# Neural-network predictions for possibly hypothetical materials (not simulated directly)

[ML-PBEsol+U] ordered Cs0.5Rb1.5Ra2FeNb3O12 in R3m: high-frequency dielectric constant ε∞ = 5.97
[ML-HSE06] strontium copper cobalt fluoride (SrCuCoF6) in C2: high-frequency dielectric constant ε∞ = 2.18
[ML-r2SCAN] MgCd3In8Se16 in P-4m2: electronic contribution to the dielectric constant from r2SCAN = 7.70
[ML-PBE0] beryllium bromide (BeBr2) in Pa-3: high-frequency dielectric constant ε∞ = 2.91
[ML-HSE06] As2TeS6 in R3: high-frequency dielectric constant ε∞ = 8.7
[ML-r2SCAN] K6Ir2O9 in P21/c: electronic contribution to the dielectric constant from r2SCAN = 4.15
[ML-r²SCAN+U and HSE06] RhVF6 in R-3: high-frequency dielectric constant ε∞ = 3.20
[ML-r2SCAN] Mg2Cd2SSe3 in P-4m2: electronic contribution to the dielectric constant from r2SCAN = 5.00
[ML-B3LYP] Ti2CO6 in P-31m: high-frequency dielectric constant ε∞ = 5.34
[ML-r²SCANh] barium vanadium oxide (BaV2O6) in Pmc21: high-frequency dielectric constant ε∞ = 4.38
[ML-HSE06] cesium vanadium fluoride (CsVF4) in P2/c: high-frequency dielectric constant ε∞ = 2.33
[ML-r²SCAN and r²SCAN+rVV10] rubidium bismuth neptunium sulfide (Rb3Bi3NpS8) in P-1: high-frequency dielectric constant ε∞ = 6.17
[ML-HSE06] CoCu2HoBa2O7 in C2: high-frequency dielectric constant ε∞ = 4.75
[ML-r2SCAN] ordered Ba0.5Sr3.5Cr2O7 in P21/c: high-frequency dielectric constant ε∞ = 4.20
[ML-r2SCAN] rubidium copper fluoride (Rb4CuF7) in P-1: electronic contribution to the dielectric constant from r2SCAN = 2.38
[ML-r2SCAN] ordered AlSb0.125As0.875 in F-43m: electronic contribution to the dielectric constant from r2SCAN = 8.5